Properties predicted by machine learning for real and hypothetical materials (not simulated directly)

tetragonal MnRh3 (No. 139) / ML-r²SCAN / plasma energy ħω_p (r2SCAN): 3.9 eV
Ir (111)/NaTaO3 (001) (orthorhombic perovskite structure) stack / ML-r²SCAN+rVV10 with HSE06 band edges / φ_Bn: 0.8 eV
GaAs0.5625Sb0.4375/GaAs0.4375Sb0.5625 on InP(001) / ML-HSE06+SOC (remark: this method failed a lab check) / ΔE_c (GaAs0.4375Sb0.5625 relative to GaAs0.5625Sb0.4375): 0.1 eV
OsInS (P21) / ML-r²SCAN+rVV10 / heat of formation: -0.2 eV per atom